Formula & Space group & Case & Functional & Remark & Result \\
\hline
Ti2Sn3O10 & P42/mnm & Ti vacancy, in the growth that favours it most & ML-r²SCAN with HSE06 band edges & further charges may be stable & formation energy with Fermi level in mid gap 6.68 eV \\
VO$_{2}$ & Pnnm, #58 & (110) face & ML-r²SCAN & - & surface energy 0.74 J/m² \\